Estimated by a model fitted to DFT

| Crystal | Functional | Remark | Work of separation [J/m²] |
|---|---|---|---|
| Pnma MoGe2(001)/P63/mmc Tc(0001) interface | ML-r2SCAN+rVV10 | - | 3.92 |
| Pm-3m TiRe(110)/Fm-3m MgSe(100) interface | ML-r2SCAN+rVV10 | this method failed a lab check: work of separation | 1.76 |
| Pnma PdSi(011)/Pnma PtGe(011) interface | ML-r2SCAN+rVV10 | - | 2.72 |
| F-43m InP(110)/Imma NiFe2O4(100) [spinel (110)] interface | ML-r2SCAN+rVV10 | - | 1.42 |
| F-43m InP(110)/Pnma PrScO3(001) interface | ML-r2SCAN+rVV10 | - | 1.25 |
| I41/amd WB(001)/Fm-3m Ir2P(110) interface | ML-r2SCAN+rVV10 | - | 4.15 |
| P-421c Pd4S(001)/I41/amd Zr9S2(001) interface | ML-r2SCAN+rVV10 | - | 5.25 |
| P42/nmc Nb4O5(100)/R-3m RbHoS2(11-20) interface | ML-r2SCAN+rVV10 | this method failed a lab check: work of separation | 1.59 |
| Fm-3m TaN(100)/P4132 Mo3Al2C(100) interface | ML-r2SCAN+rVV10 | - | 3.97 |
| Cmcm YSi(111)/Cmmm CdUO4(010) interface | ML-r2SCAN+rVV10 | this method failed a lab check: work of separation | 1.86 |
| I4/mcm TiSb2(110)/P63/mmc Ru2B3(10-12) interface | ML-r2SCAN+rVV10 | - | 3.03 |
| Im-3m W(110)/Pm-3m LuPd(100) interface | ML-r2SCAN+rVV10 | - | 3.72 |